Neural-network predictions (not simulated directly).

SiSeO(120) (space group #82)
functional: ML-r2SCAN+rVV10
ionization energy: 6.3 eV

Al2Ga3As3S3(010) (space group #25)
functional: ML-r2SCAN+rVV10
ionization energy: 6.1 eV